{"formula": "MgEr on AlSb(001)", "xc": "ML-r²SCAN", "interfacial energy σ [J/m2]": -0.69}
{"formula": "Mo3Ga on α-Ga2O3(0001)", "xc": "ML-r²SCAN", "interfacial energy σ [J/m2]": 1.64}